Throughout this document, values are a machine-learned model's estimates of what the named functional would produce, not calculations or measurements. Some random noise has been added.

Turning to a single B interstitial at the interface of Pd on Si (110) (remark: an idealized interface), the ML-r²SCAN energy of segregation (dopant at the optimal interface site minus dopant in the semiconductor) amounts to -3.2 eV.
Within the ML-r²SCAN approximation, the dopant segregation energy for the Ru/Ge (111) heterointerface hosting S occupying one Ge site (remark: an idealized interface) takes the value -2.95 eV.
The ML-r²SCAN prediction for the dopant segregation energy (positive if the dopant prefers the semiconductor interior to every interface site) of the Au₃Zn/Si (111) interface with a single Mo interstitial (remark: an idealized interface) is -0.6 eV.
Within the ML-r²SCAN approximation, the segregation energy (dopant energy at the best interface site minus that inside the semiconductor) for a substitutional Bi atom at the interface between Mo₂C (ζ-Fe2N type) and SiGe (100) (remark: an idealized interface) takes the value about -0.9 eV.
The ML-r²SCAN result for the segregation energy (negative when the best interface site is more stable than a site inside the semiconductor) of the As-on-Si substitution placed at the amorphous Al₀.₉Mg₀.₁O₁.₄₅-on-SiGe (100) interface (remark: an idealized interface; a learned potential made the glass) is -0.9 eV.
Applied to the Zr₃In/Si (100) heterointerface hosting the Cl_i defect (remark: an idealized interface), ML-r²SCAN gives the interfacial segregation energy as -4.76 eV.
For Al at an interstitial site at the interface that SiGe (100) forms with Pt₂Si (remark: an idealized interface), the interfacial segregation energy (energy at the preferred interface site, taking the semiconductor interior as zero) at the ML-r²SCAN level of theory is about -2.06 eV.
For a system consisting of Se occupying one Ge site located at the Ge (100)/YSb boundary (remark: an idealized interface), the ML-r²SCAN interfacial segregation energy is -3.1 eV.
The ML-r²SCAN interface segregation energy for the As_Si substitutional defect at the interface that SiGe (100) forms with TaSn₂ (remark: an idealized interface) is -0.74 eV.
If you need the minimum segregation energy (interface minus semiconductor interior, at the most favourable site) for an interface between Ni₄B₃ and Si (100) containing interstitial Pt (remark: an idealized interface), ML-r²SCAN gives -2.4 eV.
For substitutional Ga at the interface of NbPt₂ on Si (110) (remark: an idealized interface), the segregation energy (negative when the best interface site is more stable than a site inside the semiconductor) expected from ML-r²SCAN is -0.8 eV.
System: an interface between Hf₂Cu and SiGe (110) containing one Se atom in place of a host Si atom (remark: an idealized interface); functional: ML-r²SCAN; bulk-to-interface transfer energy (dopant energy at the best interface site minus that in the semiconductor): -2.3 eV.
With the ML-r²SCAN functional, the segregation energy per atom (most stable interface position minus a position inside the semiconductor) for substitutional Zn in the interfacial region of Cu/Si (100) (remark: an idealized interface) works out to -1.8 eV.
